# Predictions of a model fitted to DFT for possibly hypothetical materials (not first-principles results)

Compound  Space group  Theory  Hole effective mass mh* [mₑ]
Li4Co3CrO8  R-3m, no. 166  ML-r2SCAN+U  6.1
Ra2Hf2Be3CdSe10  P6_3/mmc, no. 194  ML-r2SCAN+rVV10  0.78